Task: estimate the ML-r2SCAN result for Ti5PtGa2 (I4/mmm).
Answer: imaginary part of the dielectric constant due to interband transitions at 1.25 eV 36

Task: estimate the ML-r2SCAN result for AlZnHgCuTe4 (P1, triclinic).
Answer: E 57 GPa